Estimates, from a fitted model

The ML-estimated mean atomic volume of Na9U6BiO24 is 14.58 Å³ per atom (room temperature).